Machine-learned estimates follow: all values approximate what the named method would give, and none is a calculation or measurement. Some random noise has been added.

We report the ML-estimated HSE binding energy (positive if they attract) (between neutral defects) for Au on Ca's site next to O on F's site in CaF2 (Fm-3m) as 2.5 eV.
For a system consisting of interstitial B next to interstitial B in zinc-blende ZnS (F-43m), the ML-estimated HSE pair binding energy for neutral pair from neutral constituents (positive if bound) is 3.2 eV.
The value we adopt for the ML-estimated HSE complex binding energy for neutral defects (positive means attraction) of an O vacancy defect neighboring an interstitial Fe atom (Vac_O–Fe_i) in hexagonal La2O3 (No. 164) is 2.2 eV.
With ML-estimated HSE, the Eb for neutral defects (positive means attraction) for the Mo(i)–W(i) center in α-quartz germanium oxide is 0.58 eV.
